Output of a DFT surrogate for real and hypothetical materials.

ML-r2SCAN run on Ti3WGe4Sb4 in P4/nmm, #129 finished: hydrostatic bulk modulus = 118 GPa
ML-r2SCAN run on Ca4Ru2S9 in P21/c, #14, neutral point defect V_Ca, at the Ca-rich extreme finished: change of net moment = 0.01 μB